# Learned estimates of DFT results (not calculations)

[ML-DFT (r2SCAN)] Zn₁₃Li₃ (Amm2, No. 38): absorptive part ε2 of the complex permittivity for 633 nm light = 27.9
[ML-DFT (r2SCAN)] Fe₂Nb₅P (I4/mcm, No. 140): absorptive part ε2 of the complex permittivity for 633 nm light = 28.1